Estimates, from a fitted model

# ML-estimated ΔH_f [eV/atom]; ML-estimated Debye temperature [K]; ML-estimated Young's modulus [GPa]
AlF is -2.57 495 100
NbAl0.4Cu1.6 is -0.18 373 210
Sc2Mo2O7 is -2.85 583 220
ReNaS4 is -0.59 188 27
SbI5 is -0.17 98.6 13
Si3NiSe6S is -0.54 196 39
Rb6Sc2SiS8 is -1.64 199 26
FeK3H6 is -0.25 321 35